Surrogate-model predictions

| crystal | method | remark | W_sep [J/m²] |
|---|---|---|---|
| FeNi(101) [P4/mmm]/ZnS(0001)A [P63mc] stack | ML-r2SCAN+rVV10 | this method failed a lab check: work of separation | 1.47 |
| ZrSi(010) [Cmcm]/Cs2PtCl6(100) [Fm-3m] stack | ML-r2SCAN+rVV10 | this method failed a lab check: work of separation | 0.25 |
| P6/mmm LaGa2(10-11) on Fm-3m TbAs(100) | ML-r2SCAN+rVV10 | - | 1.34 |
| Pm-3m Ti3InN(100) on Pnma LaAsTe(101) | ML-r2SCAN+rVV10 | this method failed a lab check: work of separation | 1.94 |
| Ru(0001) [P63/mmc]/Pd(100) [Fm-3m] stack | ML-r2SCAN+rVV10 | - | 4.46 |
| Co2AlSi2(01-11) [P-3m1]/CuS2(100) [Pa-3] stack | ML-r2SCAN+rVV10 | - | 1.53 |
| CdSnP2(110) [I-42d]/NaInSe2(11-20) [R-3m] stack | ML-r2SCAN+rVV10 | - | 0.98 |
| LaGa2(10-12) [P6/mmm]/TiIr3(110) [Pm-3m] stack | ML-r2SCAN+rVV10 | - | 3.74 |
| MnPd(001) [P4/mmm]/SrMg(110) [Pm-3m] stack | ML-r2SCAN+rVV10 | - | 2.32 |
| Pt2Si(100) [I4/mmm]/HoTe(100) [Fm-3m] stack | ML-r2SCAN+rVV10 | - | 2.02 |
| SrZn2As2(10-11) [P-3m1]/Ca2GeO4(100) [Pnma] stack | ML-r2SCAN+rVV10 | - | 0.78 |
| HfGe2(010) [Cmcm]/ZnGeAs2(100) [I-42d] stack | ML-r2SCAN+rVV10 | this method failed a lab check: work of separation | 1.63 |
| W(100) [Pm-3n]/CoSi(100) [P213] stack | ML-r2SCAN+rVV10 | - | 4.65 |
| I4/mmm Tb2O2Te(101) on P-3m1 MgBr2(0001) | ML-r2SCAN+rVV10 | - | 0.39 |
| Fm-3m Cu(111) on Fm-3m Co(110) | ML-r2SCAN+rVV10 | - | 3.31 |
| CaAg(001) [Cmcm]/NbBO4(100) [I41/amd] stack | ML-r2SCAN+rVV10 | this method failed a lab check: work of separation | 1.82 |